Estimates, from a fitted model

# ML-estimated band gap [electron-volts]; ML-estimated thermal conductivity κ [W/(cm K)]; ML-estimated volume per atom [Å³]
Cu0.19Rb0.01Bi2Te2Se: 0.38, 0.0069, 31.6
Na2MgSiS4: 4.23, 0.015, 20.8
Pt0.7425Sn0.2475Pd0.08Se2: 0.81, 0.031, 21.6
Cs2Ge1.98Si0.02O5 (space group No. 12): 5.07, 0.015, 19.95
Br10Eu6Ge: 2.39, 0.0069, 32.0
TiCo0.7Ni0.3O3: 2.20, 0.031, 10.34
KYb2NdZrS7: 1.58, 0.012, 24.0
Sm0.75Gd0.25FeO3: 2.04, 0.036, 11.77
RbNiN (space group No. 216): 0.87, 0.047, 22.3
RbSc5Se8 (space group No. 12): 1.38, 0.019, 25.3
Sn5Cu2S3CoSe5: 0.76, 0.0079, 23.0
La0.95Ce0.05I0.21Br2.79 (space group No. 176): 4.59, 0.0073, 31.8
LaPrS3: 2.18, 0.014, 24.5
EuCdSiSe4 (space group No. 40): 2.41, 0.010, 26.7
LaCdSe2I: 2.22, 0.0070, 29.9
Ca2SiTe2Se2: 1.81, 0.010, 28.7
Ba0.33Sr0.67O: 4.91, 0.027, 18.35
Ba2Ga2Se5: 2.42, 0.0075, 28.9
K2GeSe1.2Te1.8: 1.42, 0.0067, 34.5
Y0.06Pr0.94AlO3: 5.90, 0.059, 10.76
RbLaZn2Cl2O3: 5.01, 0.016, 20.2
Cs2LiTaSe4: 2.64, 0.0067, 34.5
Ho2Se3: 2.01, 0.020, 27.1
NaLaCO4 (space group No. 54): 6.12, 0.022, 13.14
Rb0.06K0.94Br: 7.12, 0.025, 36.5
LaCu0.6Tl0.4SeO: 2.27, 0.016, 20.2
K10Ge4Cu4S17: 2.34, 0.009, 25.1
Ba2PtS3: 1.42, 0.013, 27.1
Ga3AsS3: 2.29, 0.027, 21.8
Zn3(AsSe4)2 (space group No. 118): 1.60, 0.014, 25.0
Bi2Se1.21Te1.79: 0.25, 0.011, 31.8
Mn3Pb2C12O20: 3.62, 0.022, 13.39